Estimated by a model fitted to DFT

* cubic Mo3Si(110) covered by cubic PtAl(110): estimated r²SCAN+rVV10 work of interfacial separation 4.8 J/m^2
* tetragonal Cu2CdGeTe4(001) covered by cubic ScN(100): estimated r²SCAN+rVV10 work of interfacial separation 0.9 J/m^2
* cubic KBr(110) covered by monoclinic Ga2O3(100): estimated r²SCAN+rVV10 work of interfacial separation 0.3 J/m^2
* rhombohedral NaErS2(10-14) covered by tetragonal FePt(001): estimated r²SCAN+rVV10 (remark: this method failed a lab check: work of separation) work of interfacial separation 2.2 J/m^2
* cubic TbMg(100) covered by trigonal SiTe2(0001): estimated r²SCAN+rVV10 work of interfacial separation 2.9 J/m^2
* Pm-3m HoTl(110) on F-43m ThNiSn(110): estimated r²SCAN+rVV10 (remark: this method failed a lab check: work of separation) work of interfacial separation 2.2 J/m^2
* I4/m Ti5Se4(110) on Ibam Ba2ZnAs2(010): estimated r²SCAN+rVV10 (remark: this method failed a lab check: work of separation) work of interfacial separation 0.7 J/m^2
* hexagonal Ta2AlC(0001) covered by tetragonal MoO2(101): estimated r²SCAN+rVV10 work of interfacial separation 3.9 J/m^2
* tetragonal ZnSnP2(110) covered by orthorhombic MoGe2(001): estimated r²SCAN+rVV10 (remark: this method failed a lab check: work of separation) work of interfacial separation 2.1 J/m^2
* R-3m KNdS2(10-14) on P63mc BeO(10-10): estimated r²SCAN+rVV10 work of interfacial separation 0.8 J/m^2
* Fm-3m InTe(110) on R-3m NaScO2(10-14): estimated r²SCAN+rVV10 (remark: this method failed a lab check: work of separation) work of interfacial separation 0.4 J/m^2
* cubic Mo(100) covered by monoclinic TaSe3(10-2): estimated r²SCAN+rVV10 work of interfacial separation 2.6 J/m^2
* orthorhombic BaAu2P4(001) covered by hexagonal Zr5Si3(10-10): estimated r²SCAN+rVV10 (remark: this method failed a lab check: work of separation) work of interfacial separation 3.1 J/m^2
* R32 Ni3Se2(10-11) on Pm-3m LaPb3(110): estimated r²SCAN+rVV10 work of interfacial separation 1.3 J/m^2
* cubic Nb3Te(110) covered by hexagonal Sr(0001): estimated r²SCAN+rVV10 work of interfacial separation 1.8 J/m^2
* tetragonal YVO4(110) covered by rhombohedral Y6WO12(01-12): estimated r²SCAN+rVV10 work of interfacial separation 1.7 J/m^2
* tetragonal SrHCl(001) covered by tetragonal PbClF(001): estimated r²SCAN+rVV10 work of interfacial separation 0.6 J/m^2
* rhombohedral Al2O3(01-12) covered by orthorhombic Pd3S(001): estimated r²SCAN+rVV10 (remark: this method failed a lab check: work of separation) work of interfacial separation 1.2 J/m^2
* Cu(001) bonded to rhenium trioxide-structured ReO3(110): estimated r²SCAN+rVV10 (remark: this method has passed no lab check, and failed one on pairs that react) work of separation (WoS) 1.1 J/m^2
* I4/mcm Ta2Ni(110) on I4/mmm Li2CN2(101): estimated r²SCAN+rVV10 (remark: this method failed a lab check: work of separation) work of interfacial separation 1.3 J/m^2
* triclinic Nb2Se9(001) covered by cubic MgO(100): estimated r²SCAN+rVV10 work of interfacial separation 0.3 J/m^2
* orthorhombic Sr2Nb2O7(010) covered by tetragonal AgGaS2(101): estimated r²SCAN+rVV10 work of interfacial separation 0.5 J/m^2
* tetragonal Ni3P(110) covered by hexagonal Ti(10-11): estimated r²SCAN+rVV10 work of interfacial separation 4.3 J/m^2
* tetragonal VNi3(001) covered by cubic TiN(100): estimated r²SCAN+rVV10 work of interfacial separation 3.2 J/m^2